A fitted model's guesses for materials that may not exist (not calculations).

With ML-r2SCAN+rVV10, we obtain for strontium calcium magnesium selenide (Sr2CaMgSe4) (space group P2/m) an energy separation to the next conduction band of 0.18 eV. With ML-r²SCAN, we obtain for Cd2Hg6As3Br5 (space group Pnma) an energy separation to the next conduction band of 0.28 eV. Calculations on Cs15K4Rb6Ag5Sb10 (space group P-1) with ML-r2SCAN+rVV10 yield an energy separation to the next conduction band of 0.20 eV. With ML-r²SCAN, we obtain for NiTa2(P2O7)3 (space group P21/c) an energy separation to the next conduction band of 0.00 eV. With ML-r2SCAN+rVV10, we obtain for SrGe3Se4 (space group P4/mmm) an energy separation to the next conduction band of 0.09 eV. With ML-r2SCAN+rVV10, we obtain for C8H6FCsO3 (space group P21/c) an energy separation to the next conduction band of 0.00 eV. With ML-r²SCAN, we obtain for Ta2O2(Se2O5)(SeO3)2 (space group Pc) an energy separation to the next conduction band of 0.04 eV. Calculations on Ac9Nb2In2B3O25 (space group P1) with ML-r²SCAN yield an energy separation to the next conduction band of 0.17 eV. With ML-r2SCAN+rVV10, we obtain for C18H14BrTaO2 (space group P-1) an energy separation to the next conduction band of 0.02 eV. With ML-r²SCAN, we obtain for K2Ba2LaTlF12 (space group C2/c) an energy separation to the next conduction band of 0.43 eV. With ML-r²SCAN, we obtain for Ba2MgSi2O7 (space group Ima2) an energy separation to the next conduction band of 1.15 eV. With ML-r2SCAN+rVV10, we obtain for ordered Cd0.6Zn0.4Te0.2S0.8 (space group Imm2) an energy separation to the next conduction band of 1.46 eV.